Estimates, from a fitted model

For SnIr3C0.8N0.2: ML-estimated Debye temperature ≈ 300 kelvin
For Ir2LaP2: ML-estimated Debye temperature ≈ 240 kelvin